Mg2CdTe3 in Cc | ML-r2SCAN+rVV10 (remark: without LO-TO splitting) | highest zone-center phonon: 264 cm⁻¹
Ho3Cu3Sb4 in #14 | ML-r2SCAN (remark: without LO-TO splitting) | highest zone-center phonon: 204 cm⁻¹
β-ThNi2P2 | ML-r2SCAN (remark: without LO-TO splitting) | highest zone-center phonon: 368 cm⁻¹
Ca8TbCr7Se22 in #6 | ML-r2SCAN+U (remark: without LO-TO splitting) | highest zone-center phonon: 292 cm⁻¹
HgV2TeO8 in #14 | ML-r2SCAN (remark: without LO-TO splitting) | highest zone-center phonon: 989 cm⁻¹
iron antimonate (FeSbO4) in #30 | ML-r2SCAN+U (remark: without LO-TO splitting) | highest zone-center phonon: 769 cm⁻¹
InNbBO3N in P3 | ML-r2SCAN (remark: without LO-TO splitting) | highest zone-center phonon: 1330 cm⁻¹
CaLuO(BO3) in #8 | ML-r2SCAN (remark: without LO-TO splitting) | highest zone-center phonon: 1308 cm⁻¹
C14H10O6Np in C2/m | ML-r2SCAN+rVV10 (remark: without LO-TO splitting) | highest zone-center phonon: 3246 cm⁻¹
Ca2NiWO6 in P21/c | ML-r2SCAN+U (remark: without LO-TO splitting) | highest zone-center phonon: 831 cm⁻¹
magnesium molybdate (MgMoO4) in #13 | ML-r2SCAN (remark: without LO-TO splitting) | highest zone-center phonon: 898 cm⁻¹
LiAgTeCl6 in #163 | ML-r2SCAN+rVV10 (remark: without LO-TO splitting) | highest zone-center phonon: 330 cm⁻¹
Hf15O42(PO4)2 in #148 | ML-r2SCAN (remark: without LO-TO splitting) | highest zone-center phonon: 1182 cm⁻¹
AgH11C17N6O10 in #14 | ML-r2SCAN (remark: without LO-TO splitting) | highest zone-center phonon: 3341 cm⁻¹
LiTa3O8 in P222 | ML-r2SCAN (remark: without LO-TO splitting) | highest zone-center phonon: 942 cm⁻¹
Ba4AgCuO6 in #63 | ML-r2SCAN (remark: without LO-TO splitting) | highest zone-center phonon: 571 cm⁻¹